Estimates, from a fitted model

# ML-estimated cell parameter a [Angstrom]; ML-estimated linear thermal expansion coefficient [ppm/K]
Er4Ru7Sn6 (space group Im-3m): 7.51 11
Eu2CClN2 (space group R-3m): 4.754 15
Sn0.7Ir0.3O2 (space group P42/mnm): 4.519 4.5
TbV6Zn6 (space group P6/mmm): 6.86 11
Sr$_{0.9955}$Pr$_{0.003}$Ti$_{0.32}$Zr$_{0.68}$O$_{3}$ (space group I4/mcm): 5.414 9
NaZn4H18SeClO16 (space group P-3): 9.70 22
SmGe3Pt5 (space group P63/m): 8.52 11
Ca2B10O17 (space group Fd-3m): 8.63 7.1